Machine-learning estimates, not calculations

- cubic LaPt$_{2}$(111)/orthorhombic Si$_{2}$N$_{2}$O(100) stack: ML-r2SCAN+rVV10 (remark: this method failed a lab check: work of separation) separation work 3.97 J/m^2
- hexagonal TaB$_{2}$(10-12)/thortveitite-type In$_{2}$Si$_{2}$O$_{7}$(010) stack: ML-r2SCAN+rVV10 (remark: this method failed a lab check: work of separation) separation work 2.98 J/m^2
- Ti-ended 312 MAX-structured Ti$_{3}$SiC$_{2}$(0001)–Pb(001) interface: ML-r2SCAN+rVV10 (remark: this method has passed no lab check, and failed one on pairs that react) ideal work of separation (W$_{sep}$) 2.49 J/m^2
- FeB-type TiB(001)/cubic Cs$_{2}$GeF$_{6}$(110) stack: ML-r2SCAN+rVV10 (remark: this method failed a lab check: work of separation) separation work 0.93 J/m^2
- B2 YbIn(100)/C49 ZrSi$_{2}$(010) stack: ML-r2SCAN+rVV10 separation work 3.06 J/m^2
- CrB-type TaB(010)/cubic KCl(110) stack: ML-r2SCAN+rVV10 (remark: this method failed a lab check: work of separation) separation work 0.64 J/m^2
- CuPd(110) on NaF(110) (rock salt structure): ML-r2SCAN+rVV10 (remark: this method failed a lab check: a work of adhesion's change between two substrates) ideal work of separation (W$_{sep}$) 0.66 J/m^2
- tetragonal AlGaAs$_{2}$(001) [zincblende (100)]/cubic InP(100) stack: ML-r2SCAN+rVV10 separation work 1.8 J/m^2
- tetragonal FePt(100)/trigonal Cs$_{2}$PtC$_{2}$(10-10) stack: ML-r2SCAN+rVV10 (remark: this method failed a lab check: work of separation) separation work 0.62 J/m^2
- P63/mcm Zr5Si3(10-10) on R-3m Y2C(10-14): ML-r2SCAN+rVV10 separation work 2.23 J/m^2
- B1 NdSb(100)/413 MAX phase AlTi$_{4}$N$_{3}$(0001) stack: ML-r2SCAN+rVV10 separation work 2.37 J/m^2
- orthorhombic CoGe$_{2}$(110)/cubic KZnF$_{3}$(110) stack: ML-r2SCAN+rVV10 (remark: this method failed a lab check: work of separation) separation work 0.62 J/m^2
- orthorhombic Nb$_{2}$B$_{3}$(111)/cubic Fe(110) stack: ML-r2SCAN+rVV10 separation work 4.06 J/m^2
- A15 Nb$_{3}$Au(100)/cubic CaO(100) stack: ML-r2SCAN+rVV10 (remark: this method failed a lab check: work of separation) separation work 1.46 J/m^2
- Fm-3m TiN(100) on Pnma Nb2C(201): ML-r2SCAN+rVV10 separation work 3.37 J/m^2
- cubic ScPd$_{3}$(100)/orthorhombic BaMgF$_{4}$(010) stack: ML-r2SCAN+rVV10 (remark: this method failed a lab check: work of separation) separation work 0.96 J/m^2
- pyrite CuS$_{2}$(110)/orthorhombic SrSnO$_{3}$(001) stack: ML-r2SCAN+rVV10 (remark: this method failed a lab check: work of separation) separation work 1.31 J/m^2
- 3C-Ag(111)/cubic Cs$_{2}$GeF$_{6}$(111) stack: ML-r2SCAN+rVV10 (remark: this method failed a lab check: work of separation) separation work 0.25 J/m^2
- TiSi$_{2}$(010) (Cmcm)/orthorhombic Pd$_{7}$Se$_{4}$(100) stack: ML-r2SCAN+rVV10 separation work 3.3 J/m^2
- hexagonal CdSe(11-20)/trigonal SrMg$_{2}$N$_{2}$(10-11) stack: ML-r2SCAN+rVV10 separation work 0.5 J/m^2
- CoAl(110) on TeO2(101) (paratellurite structure): ML-r2SCAN+rVV10 (remark: this method failed a lab check: a work of adhesion's change between two substrates) ideal work of separation (W$_{sep}$) 1.75 J/m^2
- TaN(10-10) (P-62m)/hexagonal SrAg$_{5}$(0001) stack: ML-r2SCAN+rVV10 separation work 3.1 J/m^2
- tetragonal MoO$_{2}$(101)/orthorhombic Ca$_{2}$SiO$_{4}$(010) stack: ML-r2SCAN+rVV10 (remark: this method failed a lab check: work of separation) separation work 1.71 J/m^2
- MAX-phase Ti$_{2}$GaN(0001)/γ-Mg$_{2}$GeO$_{4}$(111) stack: ML-r2SCAN+rVV10 (remark: this method failed a lab check: work of separation) separation work 4.69 J/m^2
- P63/mmc WB2(0001) on Pnma ZrGe(001): ML-r2SCAN+rVV10 separation work 3.95 J/m^2
- P3121 GeO2(10-11) on I4/mmm Ba4As2O(001): ML-r2SCAN+rVV10 separation work 1.47 J/m^2
- cubic HfRu(111)/tetragonal Rb$_{2}$HgO$_{2}$(101) stack: ML-r2SCAN+rVV10 (remark: this method failed a lab check: work of separation) separation work 2.04 J/m^2
- tetragonal WSi$_{2}$(110)/tetragonal Cu$_{2}$CdSnS$_{4}$(001) stack: ML-r2SCAN+rVV10 (remark: this method failed a lab check: work of separation) separation work 1.5 J/m^2
- rhombohedral Al$_{2}$O$_{3}$(0001)/cubic AgBr(100) stack: ML-r2SCAN+rVV10 separation work 0.9 J/m^2
- fluorite-structured CaF$_{2}$(110)–Ni(111) interface: ML-r2SCAN+rVV10 (remark: this method failed a lab check: a work of adhesion's change between two substrates) ideal work of separation (W$_{sep}$) 0.59 J/m^2
- body-centered cubic K(111)/hexagonal AuSn(0001) stack: ML-r2SCAN+rVV10 separation work 1.37 J/m^2
- Ti-ended aluminium diboride-structured TiB$_{2}$(0001)–Ir(111) interface: ML-r2SCAN+rVV10 (remark: this method has passed no lab check, and failed one on pairs that react) ideal work of separation (W$_{sep}$) 6.51 J/m^2